* Nb(100)/Pd₄S(001) interface: ML-r²SCAN+rVV10 (remark: this method failed a lab check) W_sep 5.1 J/m²
* Ru(101̄1)/CaF₂(110) interface, coincidence cell 4: ML-r²SCAN+rVV10 (remark: this method failed a lab check) W_sep 0.7 J/m²
* AlB₂(101̄2)/tetragonal ZrO₂(100) interface: ML-r²SCAN+rVV10 (remark: this method failed a lab check) W_sep 1.8 J/m²
* I-42d ZnGeAs2(110) on R-3 Y6WO12(11-20): ML-r²SCAN+rVV10 (remark: this method failed a lab check) W_sep 0.8 J/m²
* AlInN₂(100) [wurtzite (11-20)]/AlN(101̄0) interface: ML-r²SCAN+rVV10 (remark: this method failed a lab check) W_sep 3.1 J/m²
* Fm-3m Pb(110) on R3m CsGeI3(11-20): ML-r²SCAN+rVV10 (remark: this method failed a lab check) W_sep 0.2 J/m²
* SrO₂(001)/trigonal La₂O₃(0001) interface: ML-r²SCAN+rVV10 (remark: this method failed a lab check) W_sep 0.7 J/m²
* LiBr(110)/CaMg₂Bi₂(101̄1) interface: ML-r²SCAN+rVV10 (remark: this method failed a lab check) W_sep 0.4 J/m²
* La₂BiO₂(101)/CuTe(001) interface: ML-r²SCAN+rVV10 (remark: this method failed a lab check) W_sep 0.7 J/m²
* TiSi(210)/NiSi(111) interface: ML-r²SCAN+rVV10 (remark: this method failed a lab check) W_sep 3.1 J/m²
* Ge₂ON₂(110)/InSe(0001) [P6̄m2] interface: ML-r²SCAN+rVV10 (remark: this method failed a lab check) W_sep 0.3 J/m²
* ZnGa₂O₄(110)/cubic HfO₂(110) interface, coincidence cell 2: ML-r²SCAN+rVV10 (remark: this method failed a lab check) W_sep 2.2 J/m²